Crystal & Method & Remark & Result \\
\hline
β-(Al$_{x}$Ga$_{1-x}$)$_{2}$O$_{3}$ (x = 0.375)/β-(Al$_{x}$Ga$_{1-x}$)$_{2}$O$_{3}$ (x = 0.625) interface, coherently strained to (001)-oriented β-Al$_{1.25}$In$_{0.25}$Ga$_{0.5}$O$_{3}$ & an ML model of a dielectric-dependent hybrid + SOC & this method failed a lab check & valence band offset (β-Al$_{0.75}$Ga$_{1.25}$O$_{3}$ relative to β-Al$_{1.25}$Ga$_{0.75}$O$_{3}$) 0.1 eV \\
NaSbO3/SrGeO3 on PbTiO3(001) & an ML model of a dielectric-dependent hybrid + SOC & this method failed a lab check & valence band offset (NaSbO$_{3}$ relative to SrGeO$_{3}$) -0.8 eV \\
β-Al1.25Ga0.75O3/β-Al0.5In0.25Ga1.25O3 on β-In0.25Ga1.75O3(010) & an ML model of a dielectric-dependent hybrid + SOC & this method failed a lab check & valence band offset (β-Al$_{1.25}$Ga$_{0.75}$O$_{3}$ relative to β-Al$_{0.5}$In$_{0.25}$Ga$_{1.25}$O$_{3}$) -0.1 eV \\
LaScO$_{3}$/Sr$_{x}$Pb$_{1-x}$TiO$_{3}$ (x = 0.5) interface, coherently strained to (001)-oriented CaSnO$_{3}$ & an ML model of a dielectric-dependent hybrid + SOC & this method failed a lab check & valence band offset (LaScO$_{3}$ relative to Sr$_{0.5}$Pb$_{0.5}$TiO$_{3}$) -1.0 eV \\
AgSbO3/PbTi0.5Ge0.5O3 on SrGeO3(001) & an ML model of a dielectric-dependent hybrid + SOC & this method failed a lab check & valence band offset (AgSbO$_{3}$ relative to PbTi$_{0.5}$Ge$_{0.5}$O$_{3}$) -0.4 eV \\
β-(In$_{x}$Ga$_{1-x}$)$_{2}$O$_{3}$ (x = 0.25)/β-AlIn$_{x}$Ga$_{1-x}$O$_{3}$ (x = 0.5) interface, coherently strained to (010)-oriented β-Al$_{0.75}$Ga$_{1.25}$O$_{3}$ & an ML model of a dielectric-dependent hybrid + SOC & this method failed a lab check & valence band offset (β-In$_{0.5}$Ga$_{1.5}$O$_{3}$ relative to β-AlIn$_{0.5}$Ga$_{0.5}$O$_{3}$) 0.1 eV \\
PbSnO$_{3}$/LaAlO$_{3}$ interface, coherently strained to (001)-oriented KNbO$_{3}$ & an ML model of a dielectric-dependent hybrid + SOC & this method failed a lab check & valence band offset (PbSnO$_{3}$ relative to LaAlO$_{3}$) 0.4 eV \\
β-(Al$_{x}$In$_{1-x}$)$_{2}$O$_{3}$ (x = 0.75)/β-(Al$_{x}$Ga$_{1-x}$)$_{2}$O$_{3}$ (x = 0.375) interface, coherently strained to (010)-oriented β-Al$_{0.5}$In$_{0.5}$GaO$_{3}$ & an ML model of a dielectric-dependent hybrid + SOC & this method failed a lab check & valence band offset (β-Al$_{1.5}$In$_{0.5}$O$_{3}$ relative to β-Al$_{0.75}$Ga$_{1.25}$O$_{3}$) -0.3 eV \\
KNbO$_{3}$/Ba$_{0.5}$Ca$_{0.5}$Zr$_{0.25}$Hf$_{0.75}$O$_{3}$ interface, coherently strained to (001)-oriented Ba$_{0.5}$Ca$_{0.5}$HfO$_{3}$ & an ML model of a dielectric-dependent hybrid + SOC & this method failed a lab check & valence band offset (KNbO$_{3}$ relative to Ba$_{0.5}$Ca$_{0.5}$Zr$_{0.25}$Hf$_{0.75}$O$_{3}$) 0.7 eV \\
β-In0.25Ga1.75O3/β-AlGaO3 on β-Al0.5In0.5GaO3(001) & an ML model of a dielectric-dependent hybrid + SOC & this method failed a lab check & valence band offset (β-In$_{0.25}$Ga$_{1.75}$O$_{3}$ relative to β-AlGaO$_{3}$) 0.1 eV \\
PbZr$_{x}$Sn$_{1-x}$O$_{3}$ (x = 0.75)/Ba$_{x}$Sr$_{1-x}$ZrO$_{3}$ (x = 0.5) interface, coherently strained to (001)-oriented K$_{0.5}$Na$_{0.5}$NbO$_{3}$ & an ML model of a dielectric-dependent hybrid + SOC & this method failed a lab check & valence band offset (PbZr$_{0.75}$Sn$_{0.25}$O$_{3}$ relative to Ba$_{0.5}$Sr$_{0.5}$ZrO$_{3}$) 1.1 eV \\
β-AlGaO$_{3}$/β-(Al$_{x}$In$_{1-x}$)$_{2}$O$_{3}$ (x = 0.75) interface, coherently strained to (010)-oriented β-Al$_{0.5}$In$_{0.25}$Ga$_{1.25}$O$_{3}$ & an ML model of a dielectric-dependent hybrid + SOC & this method failed a lab check & valence band offset (β-AlGaO$_{3}$ relative to β-Al$_{1.5}$In$_{0.5}$O$_{3}$) 0.3 eV \\
PbHf$_{x}$Sn$_{1-x}$O$_{3}$ (x = 0.25)/Ba$_{x}$Pb$_{1-x}$SnO$_{3}$ (x = 0.5) interface, coherently strained to (001)-oriented Ba$_{0.5}$Ca$_{0.5}$SnO$_{3}$ & an ML model of a dielectric-dependent hybrid + SOC & this method failed a lab check & valence band offset (PbHf$_{0.25}$Sn$_{0.75}$O$_{3}$ relative to Ba$_{0.5}$Pb$_{0.5}$SnO$_{3}$) 0.6 eV \\
K$_{0.5}$Na$_{0.5}$Nb$_{0.5}$Sb$_{0.5}$O$_{3}$/LaAl$_{x}$Sc$_{1-x}$O$_{3}$ (x = 0.5) interface, coherently strained to (001)-oriented KTaO$_{3}$ & an ML model of a dielectric-dependent hybrid + SOC & this method failed a lab check & valence band offset (K$_{0.5}$Na$_{0.5}$Nb$_{0.5}$Sb$_{0.5}$O$_{3}$ relative to LaAl$_{0.5}$Sc$_{0.5}$O$_{3}$) -0.3 eV \\
β-Al$_{1.25}$In$_{0.25}$Ga$_{0.5}$O$_{3}$/β-(Al$_{x}$Ga$_{1-x}$)$_{2}$O$_{3}$ (x = 0.625) interface, coherently strained to (010)-oriented β-Al$_{0.75}$In$_{0.25}$GaO$_{3}$ & an ML model of a dielectric-dependent hybrid + SOC & this method failed a lab check & valence band offset (β-Al$_{1.25}$In$_{0.25}$Ga$_{0.5}$O$_{3}$ relative to β-Al$_{1.25}$Ga$_{0.75}$O$_{3}$) -0.1 eV \\
β-(Al$_{x}$Ga$_{1-x}$)$_{2}$O$_{3}$ (x = 0.625)/β-Al$_{x}$In$_{1-x}$GaO$_{3}$ (x = 0.5) interface, coherently strained to (010)-oriented β-Ga$_{2}$O$_{3}$ & an ML model of a dielectric-dependent hybrid + SOC & this method failed a lab check & valence band offset (β-Al$_{1.25}$Ga$_{0.75}$O$_{3}$ relative to β-Al$_{0.5}$In$_{0.5}$GaO$_{3}$) -0.3 eV \\